| Formula | Space group | Functional | Heat of formation [eV per atom] |
|---|---|---|---|
| GdInSiO5 | Fdd2 | ML-r2SCAN+rVV10 | -2.95 |